| Compound | Symmetry | System | Theory | Remark | Result |
|---|---|---|---|---|---|
| MoNi<sub>3</sub>/6H-SiC(0001) interface | - | - | ML-r²SCAN with HSE06 band edges | this method failed a lab check | Φ<sub>Bn</sub> 1.3 eV |
| amorphous Si<sub>0.6</sub>Al<sub>0.4</sub>O<sub>1.24</sub>N<sub>0.37</sub> | - | - | ML-r²SCAN+rVV10 | a learned potential made the glass | mass density 2.8 g/cm³ |
| CrMn<sub>2</sub>Na<sub>4</sub>Te<sub>4</sub>H<sub>4</sub>O<sub>20</sub> | P-1 | - | ML-r²SCAN+U | - | electron band mass 3 m_e |
| Au<sub>2</sub>Y | P6<sub>3</sub>/mmc | - | ML-PBEsol + SOC | - | ρ(300 K) 34 μΩ·cm |
| amorphous Al<sub>2</sub>O<sub>3</sub>-GeO<sub>2</sub>-La<sub>2</sub>O<sub>3</sub> (molar ratio 41.3:55.1:3.6) | - | - | an ML model of a learned potential | - | mass density 3.5 g/cm³ |
| amorphous Zr45Ti42Al13 | - | - | ML-r²SCAN | a learned potential made the glass; the modulus is about 15% above a fully relaxed glass's | modulus of elasticity 82 GPa |
| BaCO3 | Pmmn | Cl on O's site | ML-HSE06 | further charges may be stable | charge-state transition level (0/+) referenced to the VBM 3.6 eV |
| junction between Hg<sub>x</sub>Cd<sub>1−x</sub>Te (x = 0.3125) and Hg<sub>x</sub>Cd<sub>1−x</sub>Se (x = 0.5) grown on Zn<sub>0.5</sub>Cd<sub>0.5</sub>Te(001) | - | - | ML-HSE06 + SOC | this method failed a lab check | CBO (Hg<sub>0.5</sub>Cd<sub>0.5</sub>Se relative to Hg<sub>0.3125</sub>Cd<sub>0.6875</sub>Te) -0.8 eV |
| amorphous Te<sub>77</sub>P<sub>16</sub>W<sub>6</sub>Ge<sub>1</sub> | - | - | ML-r²SCAN+rVV10 | a learned potential made the glass | formation energy 0.1 eV/atom |
| stack of two Nb<sub>2</sub>AgTe<sub>4</sub> monolayers | - | - | ML-r²SCAN+rVV10 | this method failed a lab check | reversible work of separation per unit interface area 0.45 J/m2 |
| Ba<sub>5</sub>Si<sub>8</sub>O<sub>21</sub> | Cmmm | (021) slab | ML-r²SCAN | - | ionization potential (IP) 5.1 eV |
| Ti<sub>2</sub>HfCu<sub>2</sub>O<sub>8</sub> | C2 | - | ML-r²SCAN+U | - | K<sub>0</sub> 149 GPa |